A machine-learned model estimated all of the following values to approximate the stated functional; they are not calculations or measurements. Some random noise has been added.

Going by ML-HSE06, the binding energy (neutral pair relative to its separate neutral parts, positive if bound) for a pair of adjacent defects in LaAlO3 (R-3c) comprising a single Mo atom replacing Al and a vacancy on the Al sublattice should be 2.1 eV.
Property: dopant segregation energy (positive if the dopant prefers the semiconductor interior to every interface site); system: one As atom in place of a host Si atom at the interface between Ca and SiGe(110) (remark: an idealized interface); ML-r2SCAN value: -1.4 eV.
This section concerns SiGe, ordered as zinc blende (the real alloy is random) with an interstitial Au atom sitting right next to Pd at a site normally held by Si, whose neutral-state binding energy in ML-HSE06 is about 1.7 eV.
The ML-r2SCAN data give the relaxed separation work (lower of the values for leaving the impurity on the film or on the substrate) for Co(0001) bonded to rock salt-type TiC(110) with 0.70 ML of Al in between (remark: not checked against measurements) as 3.6 J/m2.
The ML-r2SCAN data give the relaxed work of separation for Co(0001) on orthorhombic perovskite-type LaScO3(100) with 4.4e14 atoms/cm² of P where the two meet (remark: not checked against measurements) as about 0.69 J/m².
Note on the Rh(001)/ZrSiO4(101) (zircon structure) boundary decorated with F impurities at 9.3e14 cm⁻² (remark: not checked against measurements): relaxed work of adhesion with ML-r2SCAN is 0.4 J/m².
Estimated relaxed work of adhesion for Cu(111) deposited over 0.25 ML of O on Sr-ended SrZrO3(101) (orthorhombic perovskite structure) (remark: this method failed a lab check: a work of adhesion's change between two substrates) (ML-r2SCAN+rVV10): 1.3 J/m².
Method: ML-HSE06; property: defect-pair binding energy (all species neutral, positive for attraction); structure: one Sr atom in place of a host Si atom paired with vanadium substituting for Si at nearest-neighbour distance in Si; value: about 3.55 eV.
The ML-r2SCAN+rVV10 result for the relaxed work of separation (cost per unit area of detaching the film, with the impurity on the more favourable face) of Ru(0001) on C-ended W2C(110) (ζ-Fe2N structure) with F at 7.5 atoms per nm² between them (remark: this method has passed no lab check, and failed one on pairs that react) is 1.1 J/m2.
Result for the Sb2Se2V complex in silicon (remark: all defects neutral), ML-HSE06 level, total cluster binding energy: 8.40 eV.
The ML-HSE06 value of the association energy (energy released on pairing, with all species neutral) for a defect pair in SnO with Zr at an interstitial site next to interstitial Cu is 0.6 eV.
Question: For a single AsGaV defect in Si (Fd-3m), what is the full dissociation energy (cost of separating the cluster into a vacancy and individual dopants, all neutral) in ML-HSE06? Answer: 2.95 eV.
Within ML-HSE06, the neutral-interstitial binding energy for the dopant-decorated vacancy Zn3V in Si after capturing a single Nb interstitial comes to 2.3 eV.
